Machine-learning estimates, not calculations

We ran ML-predicted r²SCAN+rVV10 on P4/nmm LaCuOS(102) on P4mm PbTiO3(100) and found that its work per unit area to separate the interface into two free surfaces is 1.53 J/m².
We ran ML-predicted r²SCAN+rVV10 on ZnGeO$_3$(0001) (R-3) grown on AlPO$_4$(0001) (P3$_1$21) and found that its work per unit area to separate the interface into two free surfaces is 1.92 J/m².
We ran ML-predicted r²SCAN+rVV10 on HfW$_2$(100) (Fd-3m) grown on PtSb(10-10) (P6$_3$/mmc) and found that its work per unit area to separate the interface into two free surfaces is 3.58 J/m².
We ran ML-predicted r²SCAN+rVV10 on the LaAlO$_3$(10−14)–Ce(111) interface (remark: this method failed a lab check: a work of adhesion's change between two substrates) and found that its reversible work per unit area to separate the interface into two free surfaces is 1.94 J/m².
We ran ML-predicted r²SCAN+rVV10 on Pd$_3$S(110) (Cmcm) grown on Zn$_2$SnO$_4$(100) (Imma) [spinel (110)] (remark: this method failed a lab check: work of separation) and found that its work per unit area to separate the interface into two free surfaces is 1.75 J/m².
We ran ML-predicted r²SCAN+rVV10 on Ta$_2$B(101) (I4/mcm) grown on Co$_2$AlSi$_2$(01-11) (P-3m1) and found that its work per unit area to separate the interface into two free surfaces is 4.01 J/m².
When SrPd$_5$(0001) (P6/mmm) grown on KBr(100) (Fm-3m) is calculated with ML-predicted r²SCAN+rVV10 (remark: this method failed a lab check: work of separation), the work per unit area to separate the interface into two free surfaces is 0.68 J/m².
We ran ML-predicted r²SCAN+rVV10 on YGa$_2$(10-11) (P6/mmm) grown on Cu$_3$Ge(001) (Pmmn) and found that its work per unit area to separate the interface into two free surfaces is 2.23 J/m².